A fitted model's guesses (not first-principles results)

We ran ML-r2SCAN+rVV10 on the Fe(110)/PtSi(111) (MnP type) interface and found that its spacing is 1.78 Å.